Estimates, from a fitted model

# ML-estimated melting point [K]; ML-estimated bulk modulus [GPa]; ML-estimated volume per atom [Å³]; ML-estimated thermal conductivity [W/(m K)]
HoS0.99O0.01 [Fm-3m] is 2560, 100, 20.2, 31
Sr10ZrSe3O21 is 1914, 100, 14.76, 1.4
SbF5 is 374, 14, 15.06, 2.6
cubic Ni2Sn [Fm-3m] is 1336, 150, 13.55, 31
Gd26Ru8Sn9 is 1429, 61, 26.2, 2.2
Ce2PH4F13 is 668, 36, 12.42, 1.4
ScO2 is 2196, 200, 10.66, 11
CuIn2Se3Br is 1073, 31, 27.0, 1.4
cubic GdRb3Br6 [Fm-3m] is 991, 15, 39.5, 0.73
Nb3N is 2236, 230, 14.59, 18
As2Mg is 1026, 41, 23.9, 4.0
Rb3ZnBr5 [I4/mcm] is 791, 12, 35.7, 0.64
Cs2PdBr2.05Cl1.95 is 727, 11, 38.9, 0.76
As5IO7 is 723, 23, 17.74, 2.0
rhombohedral Se2H2O3 [R-3] is 433, 21, 13.30, 1.6
AgSb(PSe3)2 is 775, 29, 25.2, 1.2
Co4B3 is 1580, 260, 8.44, 15
cubic ErSrO3 [Pm-3m] is 2288, 120, 14.94, 6.0
monoclinic AlF2 [P21/c] is 702, 35, 13.45, 4.6
PtBr4 is 510, 16, 28.3, 1.4
MgTeO4 is 1621, 150, 10.98, 18
tetragonal Au2Ta [I4/mmm] is 1789, 190, 16.86, 31
InKF4 is 1186, 41, 15.87, 2.8
TlSb6Cl13 is 508, 19, 29.2, 0.58